A fitted model's guesses (not first-principles results):

SnInNb4C2 [P-6m2, No. 187] | ML-r2SCAN meta-GGA | unscreened plasma frequency 4.38 eV
Sc5As4Te [Immm, No. 71] | ML-r2SCAN+rVV10 | unscreened plasma frequency 3.19 eV
Ag2Co4AlZr7 [I-4m2, No. 119] | ML-r2SCAN meta-GGA | unscreened plasma frequency 2.09 eV
NiYC4 [Cmmm, No. 65] | ML-r2SCAN meta-GGA | unscreened plasma frequency 4.24 eV
Y2RhMg5 [Pbam, No. 55] | ML-r2SCAN meta-GGA | unscreened plasma frequency 3.30 eV
GaZr2Sb3 [P-4m2, No. 115] | ML-r2SCAN, from the Fermi surface | mean plasma energy ħω_p 3.84 eV
Sn3RhSr [I4mm, No. 107] | ML-r2SCAN meta-GGA | unscreened plasma frequency 4.04 eV
Pt2Sn14Ga7HfBa12 [C2/m, No. 12] | ML-r2SCAN meta-GGA | unscreened plasma frequency 1.69 eV
GaTi3B4 [Pmmm, No. 47] | ML-r2SCAN meta-GGA | unscreened plasma frequency 3.29 eV
FeMnBa6Sb4O12 [P-31m, No. 162] | ML-r2SCAN+U | unscreened plasma frequency 1.56 eV
PtGaBi3 [Ima2] | ML-r2SCAN+rVV10 | unscreened plasma frequency 3.61 eV
Mg2BPPd3 [I4/mmm, No. 139] | ML-r2SCAN meta-GGA | unscreened plasma frequency 4.36 eV
ordered La3In1.5Ga0.5Si4 [Pmm2, No. 25] | ML-r2SCAN meta-GGA | unscreened plasma frequency 3.26 eV
SrMgAlGaRu [I-4m2] | ML-r2SCAN meta-GGA | unscreened plasma frequency 4.19 eV
InPd4 [I4/m, No. 87] | ML-r2SCAN meta-GGA | unscreened plasma frequency 5.27 eV
RhIrNi2Sc6 [P4/mmm, No. 123] | ML-r2SCAN meta-GGA | unscreened plasma frequency 3.85 eV